formula  space group  system  theory  remark  result
ScAg on AlN(0001)  -  -  ML-r²SCAN  -  interface energy 1.10 J/m²
PdSb2 (110)/Ta5B6 (010) interface  -  -  ML-r2SCAN+rVV10  this method failed a lab check  work of separation 2.76 J/m²
BeS (100)/ZnGeN2 (010) heterointerface  -  -  ML-r2SCAN+rVV10 with HSE06 band edges  -  valence offset (film less substrate) -0.04 eV
InPtO2  P-42m  -  ML-HSE06  -  estimated band gap 0.00 eV
AlN (10-10)/CaZn2As2 (0001) interface  -  -  ML-r2SCAN+rVV10  this method failed a lab check  work of separation 1.33 J/m²
Nd6Cd10Hg5S16O8  Pc  Cd vacancy  ML-HSE06  further charges may be stable; 4f levels left out  transition level above valence band (0/-1) 0.69 eV
amorphous Si62Sc30Mg8 oxide  -  -  ML-HSE06  a learned potential made the glass  estimated gap with tail states 5.61 eV
Sr3Sc6Cd5 (001)  Immm  -  ML-r²SCAN  -  work function 2.50 eV